Estimates from a network trained on simulations (not calculations):

Q: What does ML-r2SCAN+rVV10 with HSE06 band edges give for a cubic NiAl(110)/spinel ZnAl2S4(110) Schottky contact (remark: this method failed a lab check)?
A: The electron barrier is 1.00 eV.

Q: What does ML-r2SCAN+rVV10 with HSE06 band edges give for R-3m Bi(0001) on P-3m1 Ho2O2Se(0001) (remark: this method failed a lab check; 4f levels left out)?
A: The electron barrier is 1.98 eV.

Task: estimate the ML-r2SCAN+rVV10 with HSE06 band edges result for a cubic NiMnSb(110)/orthorhombic BaNb2O6(001) Schottky contact (remark: this method failed a lab check).
Answer: electron barrier 0.60 eV

Q: What does ML-r2SCAN+rVV10 with HSE06 band edges give for an orthorhombic Co2Si(001)/cubic CsCl(110) Schottky contact (remark: this method failed a lab check)?
A: The electron barrier is 2.70 eV.

Q: What does ML-r2SCAN+rVV10 with HSE06 band edges give for a rock-salt HoS(100)/InSe(0001) (P6_3/mmc) Schottky contact (remark: this method failed a lab check; 4f levels left out)?
A: The electron barrier is 0.13 eV.

Q: What does ML-r2SCAN+rVV10 with HSE06 band edges give for Im-3m W(110) on R-3m SmSI(0001) (remark: this method failed a lab check; 4f levels left out)?
A: The electron barrier is 0.56 eV.

Task: estimate the ML-r2SCAN+rVV10 with HSE06 band edges result for a bcc Ta(110)/pyrite-type RuTe2(100) Schottky contact (remark: this method failed a lab check).
Answer: electron barrier -0.46 eV

Task: estimate the ML-r2SCAN+rVV10 with HSE06 band edges result for an orthorhombic ZrGe2(010)/rock-salt MgO(100) Schottky contact, fit 2 (remark: this method failed a lab check).
Answer: electron barrier 2.44 eV

Q: What does ML-r2SCAN+rVV10 with HSE06 band edges give for P63/mmc Zn(0001) on P3221 SiO2(01-11), fit 2 (remark: this method failed a lab check)?
A: The electron barrier is 3.60 eV.

Task: estimate the ML-r2SCAN+rVV10 with HSE06 band edges result for a cubic YbHg(110)/orthorhombic Ca2Si(001) Schottky contact (remark: this method failed a lab check).
Answer: electron barrier 0.43 eV

Q: What does ML-r2SCAN+rVV10 with HSE06 band edges give for Fm-3m PtSn2(111) on Pm-3m ScF3(100) (remark: this method failed a lab check)?
A: The electron barrier is 1.52 eV.

Task: estimate the ML-r2SCAN+rVV10 with HSE06 band edges result for Fm-3m ErAs(100) on F-43m GaN(110) (remark: this method failed a lab check; 4f levels left out).
Answer: electron barrier 0.85 eV

Task: estimate the ML-r2SCAN+rVV10 with HSE06 band edges result for a cubic TiIr3(100)/trigonal CaMg2Bi2(0001) Schottky contact (remark: this method failed a lab check).
Answer: electron barrier 0.41 eV

Q: What does ML-r2SCAN+rVV10 with HSE06 band edges give for an antiperovskite Ti3AlN(100)/cubic CdS(111)A Schottky contact, fit 2 (remark: this method failed a lab check)?
A: The electron barrier is 0.09 eV.

Q: What does ML-r2SCAN+rVV10 with HSE06 band edges give for P-3m1 TiSe2(0001) on R3m InSe(0001) (remark: this method failed a lab check)?
A: The electron barrier is 0.77 eV.

Q: What does ML-r2SCAN+rVV10 with HSE06 band edges give for Pnma PtSi(101) on P63/mmc SrIn2P2(0001) (remark: this method failed a lab check)?
A: The electron barrier is 0.97 eV.

Q: What does ML-r2SCAN+rVV10 with HSE06 band edges give for a hexagonal V2AlC(0001)/delafossite CuCrO2(1-102) Schottky contact (remark: this method failed a lab check)?
A: The electron barrier is 1.51 eV.

Task: estimate the ML-r2SCAN+rVV10 with HSE06 band edges result for a cubic LaRh2(110)/cubic Li2Te(111) Schottky contact (remark: this method failed a lab check).
Answer: electron barrier 0.98 eV

Task: estimate the ML-r2SCAN+rVV10 with HSE06 band edges result for Fd-3m TiW(110) [bcc (110)] on Pnma SrTa2O6(100) (remark: this method failed a lab check).
Answer: electron barrier 0.26 eV

Q: What does ML-r2SCAN+rVV10 with HSE06 band edges give for a tetragonal Ta2Ni(211)/cubic PbSe(100) Schottky contact (remark: this method failed a lab check)?
A: The electron barrier is -0.06 eV.

Q: What does ML-r2SCAN+rVV10 with HSE06 band edges give for a pyrite-type PdAs2(110)/cubic BP(110) Schottky contact (remark: this method failed a lab check)?
A: The electron barrier is 1.36 eV.

Task: estimate the ML-r2SCAN+rVV10 with HSE06 band edges result for P-3m1 Sb2Te(0001) on Fm-3m KH(100) (remark: this method failed a lab check).
Answer: electron barrier 3.81 eV

Q: What does ML-r2SCAN+rVV10 with HSE06 band edges give for a cubic TiN(100)/tetragonal InGaP2(001) [zincblende (100)] Schottky contact (remark: this method failed a lab check)?
A: The electron barrier is 0.81 eV.

Q: What does ML-r2SCAN+rVV10 with HSE06 band edges give for Cmcm ScGe2(010) on P63mc InN(10-10) (remark: this method failed a lab check)?
A: The electron barrier is -0.86 eV.

Task: estimate the ML-r2SCAN+rVV10 with HSE06 band edges result for a hexagonal Zn(0001)/chalcopyrite AgAlTe2(103) Schottky contact, fit 4 (remark: this method failed a lab check).
Answer: electron barrier 1.19 eV

Q: What does ML-r2SCAN+rVV10 with HSE06 band edges give for a δ-NbN(100)/trigonal Mg3Nb6O11(11-20) Schottky contact (remark: this method failed a lab check)?
A: The electron barrier is 0.58 eV.

Task: estimate the ML-r2SCAN+rVV10 with HSE06 band edges result for a L12 VRh3(100)/rock-salt MgO(100) Schottky contact (remark: this method failed a lab check).
Answer: electron barrier 2.71 eV

Q: What does ML-r2SCAN+rVV10 with HSE06 band edges give for an orthorhombic PtGe(001)/zinc-blende BeTe(110) Schottky contact (remark: this method failed a lab check)?
A: The electron barrier is 1.68 eV.

Q: What does ML-r2SCAN+rVV10 with HSE06 band edges give for Pm-3m MgAu(100) on Pnma BaCu2S2(101) (remark: this method failed a lab check)?
A: The electron barrier is 1.00 eV.

Task: estimate the ML-r2SCAN+rVV10 with HSE06 band edges result for a hexagonal PtSb(10-10)/monoclinic ZrO2(110) Schottky contact (remark: this method failed a lab check).
Answer: electron barrier 2.10 eV

Q: What does ML-r2SCAN+rVV10 with HSE06 band edges give for a rutile RuO2(101)/monoclinic As2Se3(010) Schottky contact (remark: this method failed a lab check)?
A: The electron barrier is 1.17 eV.

Q: What does ML-r2SCAN+rVV10 with HSE06 band edges give for Pm-3m SrTl(110) on Pnma YScO3(100) (remark: this method failed a lab check)?
A: The electron barrier is 2.13 eV.